| Crystal | Symmetry | System | Theory | Remark | Result |
|---|---|---|---|---|---|
| Mg3Zr3ScGe3N11 | #166 | Mg-site vacancy, at the defect's most favorable μ limit | ML-r²SCAN with HSE06 band edges | further charges may be stable | defect formation energy with EF halfway between the VBM and CBM 3.78 eV |
| Mg2PaN3 | Cmc21 | interstitial Cd | an ML model of the study of a defect (r²SCAN, against HSE06's band edges) | further charges may be stable | energy of formation of the defect with the Fermi energy at the gap centre, in the growth limit that favours it 3.39 eV |